Output of a DFT surrogate for materials that may not exist (not first-principles results).

Al(110)/single-layer MoSSe (S side down) junction by ML-r²SCAN+rVV10 with HSE06 band edges (remark: this method failed a lab check) -> electron injection barrier 0.27 eV